Q: What does ML-r2SCAN give for monoclinic Co7Sn8 (space group P2/m)?
A: The ω_p is 2.73 eV.

Q: What does ML-r2SCAN give for rhombohedral Mg8Bi2Pt3Au3 (space group R-3m)?
A: The ω_p is 4.89 eV.